# Predictions of a model fitted to DFT for known or invented materials (not first-principles results)

Task: estimate the ML-r²SCAN result for Ag₅Zn₂Al₂ (C2/m, no. 12).
Answer: width of hyperbolic range 0.000 eV

Task: estimate the ML-r2SCAN+rVV10 result for Ba₂CaBi₂ (P3̄m1, no. 164).
Answer: vibrational free energy (200 K) -33.0 meV/atom

Q: What does ML-r²SCAN give for Li₃Tl (Fm3̄m, no. 225)?
A: The cohesive energy with spin-orbit coupling is 1.88 eV/atom.

Q: What does ML-r2SCAN+rVV10 give for BaAc₄Se₅ (C2/m, no. 12)?
A: The elastic constant (C12) is 34 GPa.